Crystal; Symmetry; Theory; Predicted band gap [eV]
F2O2Sn3; Pbcm, No. 57; ML-G0W0 with spin-orbit coupling; 3.54